Estimates only: a machine-learned model predicted what each named method would give, and no value below is a calculation or measurement. Some random noise has been added.

Within the ML-predicted HSE06 approximation, the incremental binding energy (separate cluster and interstitial minus the combined complex, all neutral) for Au at an interstitial site added to a vacancy whose nearest neighbours include three Sb in Si (Fd-3m) takes the value 3.58 eV.
For the pairwise binding energy of a vacant Cd site with one N atom in an interstitial position as its nearest neighbour in zinc-blende CdTe (remark: all defects neutral), ML-predicted HSE06 yields about 1.00 eV.
The complex binding energy (sum of the two neutral formation energies minus that of the neutral pair) obtained with ML-predicted HSE06 for a pair of adjacent defects in bixbyite Sc2O3 comprising a vacancy on the Sc sublattice and Hf at a site normally held by Sc is about 3.63 eV.
Turning to H on the O sublattice directly beside the Cl-on-O substitution in rock-salt MgO, the ML-predicted HSE06 neutral-pair binding energy (positive when the pair is more stable than its separate neutral parts) amounts to 3.1 eV.
The ML-predicted HSE06 result for the pair binding strength (energy by which the neutral pair lies below its separate neutral constituents) of O at a site normally held by Si adjacent to the Pd interstitial in SiGe is 1.71 eV.
Based on ML-predicted r2SCAN, the solute segregation energy (energy with the dopant at its preferred interface site less that with it in the semiconductor) for substitutional Ga on the Si site at an interface site in the TiIr/Si(001) stack (remark: an idealized interface) is estimated at -1.08 eV.
The bulk-to-interface transfer energy (dopant energy at the best interface site minus that in the semiconductor) for the Zr2Si/SiGe(110) interface with interstitial Cl (remark: an idealized interface), according to ML-predicted r2SCAN, is -2.5 eV.
For reference, the ML-predicted r2SCAN best-site segregation energy (interface minus semiconductor interior) for an interface between Y and Si(001) containing the Sc_i defect (remark: an idealized interface) is -1.8 eV.
Next is the Ba(110)/calcium hexaboride-type LaB6(111) junction incorporating F at a dose of 4.0e14 cm^-2 (remark: not checked against measurements), where ML-predicted r2SCAN puts the relaxed separation work at 1.1 J/m2.
This section concerns the W(110)/TiSi-ended Mn5Si3-type Ti5Si3(10-11) junction incorporating O at a dose of 1.3e15 cm^-2 (remark: this method has passed no lab check, and failed one on pairs that react), whose work of separation (relaxed separated slabs minus the joined interface, per unit area, with the impurity on its preferred side) in ML-predicted r2SCAN+rVV10 is 1.1 J/m².
